compound, space group, case, functional, remark, result
PO(AsO4), #19, at 300 kelvin, ML-DFT-r2SCAN, -, monoisotopic lattice thermal conductivity 9 W/mK
Ge3O4, #135, Vac_O, ML-DD-RSH-CAM, further charges may be stable, (+/0) level relative to the valence band maximum 1.6 eV
MgFeGe, #129, -, ML-DFT-r2SCAN, -, direction-averaged coefficient of linear thermal expansion (CLTE) at 300 K 14 ppm/°C
"a-Se-Ge-Sb (37 at.% Ge and 15 at.% Sb, balance Se)", -, -, ML-r2SCAN+rVV10, a learned potential made the glass, energy of formation from the elements -0.1 eV/atom
amorphous silicon hafnium indium oxide (Si0.39Hf0.32In0.29O1.855), -, -, ML-r2SCAN with HSE06's shift, a learned potential made the glass; this method failed a lab check, predicted Tauc gap 4.5 eV
PON, R32, -, ML-DFT-r2SCAN, -, rigidity modulus 61 GPa
Ni, #194, dilute P impurity, ML-DFT-r2SCAN, -, enthalpy of solution from the pure element -1.0 eV
PtS2, #164, F_S, ML-r2SCAN+rVV10 with HSE06 band edges, further charges may be stable, (0/−) level relative to the valence band maximum 1.1 eV
Ti4Au4C3, #123, -, ML-DFT-PBEsol, -, electrical resistivity at 300 K 21 μΩ·cm
amorphous Nb47Ti27S26 oxide, -, -, ML-DFT-r2SCAN, a learned potential made the glass, DC dielectric constant 19
triclinic HfZrO4(001) [baddeleyite (001)] grown on trigonal SiO2(01-11), -, -, ML-r2SCAN+rVV10 with HSE06 band edges, -, valence band step from SiO2 to HfZrO4 0.8 eV
KBr(110)/Cu3Au(111) interface, -, -, ML-r2SCAN+rVV10 with HSE06 band edges, -, electron injection barrier 2.5 eV
"a-Sb-Te-S-Ga (32 at.% Te, 23 at.% S and 7 at.% Ga, balance Sb)", -, -, ML-r2SCAN+rVV10, a learned potential made the glass, energy of formation from the elements -0.2 eV/atom
CuAu(101) on Y2Si2O7(110) (thortveitite structure), -, -, ML-r2SCAN+rVV10 with HSE06 band edges, -, electron injection barrier 2.9 eV
La6BO6N3, #36, temperature: 300, ML-DFT-r2SCAN, -, "Tr(κL)/3 of the isotopically pure material at 300 K (BTE, r2SCAN functional) 2.0 W/mK"
Ag2MgSnS4, I-4, Li on Mg's site, ML-DFT-HSE06, further charges may be stable, (+/0) level relative to the valence band maximum 0.1 eV